ML estimates for real and hypothetical materials (not first-principles results):

barium telluride in No. 225, Si_Ba center, optimal growth conditions for forming the defect by ML-r²SCAN+rVV10 with HSE06 band edges (remark: further charges may be stable) → formation energy ΔEf with the Fermi level at the center of the bandgap 2.25 eV